| compound | symmetry | case | functional | ionization energy [eV] |
|---|---|---|---|---|
| Ge2Na2O7Pb2 | P-3, trigonal | (0001) slab | ML-r²SCAN | 5.1 |